Machine-learning estimates, not calculations

| Formula | Symmetry | Case | Theory | Remark | Result |
|---|---|---|---|---|---|
| monoclinic hafnium dioxide | - | In-Re pair (In_Hf–Re_Hf) | ML-HSE06 | - | binding energy for (In_Hf-Re_Hf) (q = +2) from In_Hf (q = -1) + Re_Hf (q = +3) (energy cost of separating the pair) 0.79 eV |
| rutile stannic oxide | P42/mnm, no. 136 | As-Br pair (As_Sn–Br_O) | estimated HSE06 | - | binding energy for neutral defects (energy cost of separating the pair) 1.21 eV |
| HfZrO4 | Pc | In on Hf's site next to Na on Zr's site, an ordered alloy | surrogate HSE06 | shallow levels aren't counted | E(1+/0) - E_VBM 0.6 eV |
| ZB indium(III) phosphide | - | C-Hf pair (C_P–Hf_In) | ML-predicted HSE06 | - | binding energy for neutral defects (energy cost of separating the pair) 1.77 eV |
| 4H-carborundum | P63mc, no. 186 | Cr-Fe pair (Cr_C–Fe_Si) | surrogate HSE06 | shallow levels aren't counted | E(1+/0) - E_VBM 1.14 eV |
| 2H-tungsten disulphide | P63/mmc, no. 194 | As-vacancy pair (As_S–Va_W) | surrogate HSE06 | - | binding energy for Fermi level in the middle of the gap (energy cost of separating the pair) 0.75 eV |
| β-Ga2O3 | C2/m | In on Ga's site next to Se on O's site | ML-predicted HSE06 | - | binding energy for (In_Ga-Se_O) (q = +4) from In_Ga (q = 0) + Se_O (q = +4) (energy cost of separating the pair) -0.13 eV |
| rutile germanium oxide | P42/mnm, no. 136 | In-Y pair (In_Ge–Y_Ge) | ML-predicted HSE06 | shallow levels aren't counted | E_CBM - E(1+/0) 3.53 eV |
| gallium(III) antimonide-I | - | Mo-Zr pair (Mo_Ga–Zr_Ga) | ML-predicted HSE06 | shallow levels aren't counted | E(2+/1+) - E_VBM 0.16 eV |
| monoclinic zirconium oxide | P21/c, no. 14 | S-W pair (S_O–W_Zr) | ML-HSE06 | - | binding energy for (S_O-W_Zr) (q = -2) from S_O (q = -1) + W_Zr (q = -1) (energy cost of separating the pair) 0.92 eV |
| zircon-type hafnium orthosilicate | - | Cu-Cu pair (Cu_Hf–Cu_Si) | ML-estimated HSE06 | shallow levels aren't counted | E(1+/0) - E_VBM 0.4 eV |
| TaC | Fm-3m | vanadium migration by the vacancy mechanism, rock-salt, on C's site, paired with a vacancy of C | surrogate r2SCAN | - | migration barrier 5.42 eV |
| rutile TiO2 | P42/mnm | Mg on Ti's site next to interstitial Be | ML-HSE06 | shallow levels aren't counted | E_CBM - E(2+/0) 3.01 eV |
| wurtzite AlN | P63mc | interstitial C next to interstitial Ni | surrogate HSE06 | shallow levels aren't counted | E(4+/3+) - E_VBM 0.42 eV |
| monoclinic InGaZnO4 (indium gallium zinc oxide) | P2/m, no. 10 | B diffusing interstitially, ordered crystalline, 1+ charge state | ML-r2SCAN | - | migration barrier 1.17 eV |
| wurtzite gallium(III) nitride | P63mc, no. 186 | Ag-Zn pair (Ag_Ga–Zn_Ga) | surrogate HSE06 | shallow levels aren't counted | E(0/1−) - E_VBM 0.65 eV |
| cubic GaAs (gallium(III) arsenide) | F-43m, no. 216 | Ta diffusing interstitially, zinc-blende, 3+ charge state | estimated r2SCAN | - | migration barrier 1.67 eV |
| beta-trisilicon tetranitride | - | Si-Ta pair (Si_N–Ta_Si) | ML-estimated HSE06 | - | binding energy for (Si_N-Ta_Si) (q = -4) from Si_N (q = -1) + Ta_Si (q = -3) (energy cost of separating the pair) 0.72 eV |
| alpha-aluminium oxide | R-3c, no. 167 | As-Y pair (As_O–Y_Al) | ML-estimated HSE06 | shallow levels aren't counted | E(4+/3+) - E_VBM 0.76 eV |
| 2H-tungsten(IV) selenide | - | Hf-Sn pair (Hf_W–Sn_W) | surrogate HSE06 | shallow levels aren't counted | E(0/1−) - E_VBM 0.17 eV |
| trigonal La2O3 (lanthanum(III) oxide) | P-3m1, no. 164 | Va_La-mediated Re_La diffusion, hexagonal, 1- charge state | ML-predicted HSE06 | - | migration barrier 2.33 eV |
| orthorhombic NiSi (nickel monosilicide) | Pnma, no. 62 | Va_Si-mediated Te_Si diffusion, orthorhombic | ML-predicted r2SCAN | - | migration barrier 1.79 eV |
| diamond cubic elemental silicon | Fd-3m, no. 227 | Co-C pair (Co_Si–C_i) | ML-predicted HSE06 | - | binding energy for (Co_Si-C_i) (q = +1) from Co_Si (q = 0) + C_i (q = +1) (energy cost of separating the pair) 1.35 eV |
| zincblende Si0.5Ge0.5 | - | Bi-N pair (Bi_Si–N_i), atomically ordered alloy | estimated HSE06 | - | binding energy for (Bi_Si-N_i) (q = 0) from Bi_Si (q = +1) + N_i (q = -1) (energy cost of separating the pair) 0.66 eV |